Predictions of a model fitted to DFT for materials that may not exist (not simulated directly)

ML-r2SCAN+rVV10 gives a W (110) contact to ML GaSe a work per unit area to rigidly separate the interface of 1.78 J m-2.

ML-r2SCAN meta-GGA gives the (2-1-11) surface of Ti6Al (P-31m, No. 162) a DFT-r2SCAN adsorption energy of atomic oxygen of -3.74 eV.

ML-r2SCAN meta-GGA gives La3FeCu3Pd2Pb3 (P1, No. 1) a formation energy of -0.42 eV/atom.

ML-r2SCAN meta-GGA gives the RuO2/BAs (001) metal-semiconductor junction an interfacial energy of -2.46 J m-2.

an ML model of a dielectric-dependent hybrid+SOC gives the interface of β-In0.5Al1.5O3 with β-In0.5Al0.5GaO3, (−201) orientation, at the in-plane lattice constant of β-Al1.5In0.25Ga0.25O3 (remark: this method failed a lab check) a conduction band lineup (β-Al0.5In0.5GaO3 measured from β-Al1.5In0.5O3) of -0.89 eV.

ML-HSE06, on the structure from r2SCAN+rVV10 gives RbSb2S4 (P-1, No. 2) an ε_∞ (HSE06) of 6.91.

ML-r2SCAN meta-GGA gives the (001) surface of Li2Sc4InGe4 (C2/m, No. 12) a work function of 3.65 eV.

ML-DFT (PBEsol) predicts that the (130) surface of Al5AuN4 (I-4, No. 82) has a γ_surf of 1.70 J m-2.

ML-r2SCAN meta-GGA gives the (101) surface of SrRuB2 (Pnma, No. 62) a work function of 2.05 eV.

ML-r2SCAN meta-GGA predicts that Zr7Mo(P2O7)8 (P1) has a shear modulus G of 32.4 GPa.

ML-r2SCAN+rVV10 gives KBaHfWO6 (C2/m) a bulk modulus of 193 GPa.

ML-HSE06+SOC predicts that Ga15BN16 (Im-3m, No. 229) has a hole mass of 0.83 m₀.